# Properties predicted by machine learning

compound  space group  method  CBM effective mass [m_e]
K2Gd2Sb2Se9  C2/m  ML-r2SCAN+rVV10  0.7
triclinic In₁₅IrTaV₁₅O₆₄  #1  ML-r2SCAN  6
tetragonal Pb₂CuO₂Br₂  #139  ML-r2SCAN+rVV10  1.2
AgAlTe2  I-42d  ML-HSE06 with spin-orbit coupling where it matters  0.15
rhombohedral nickel chromium rhenium oxide NiCr₂ReO₆  #148  ML-r2SCAN+U+rVV10  4
monoclinic Pb₂TiO(BO₄)₂  #14  ML-r2SCAN  0.7
orthorhombic U₄Sn₈Se₅S₁₅  #62  ML-r2SCAN  12
monoclinic lithium yttrium lanthanum selenide Li₃Y₂LaSe₆  #12  ML-r2SCAN  0.5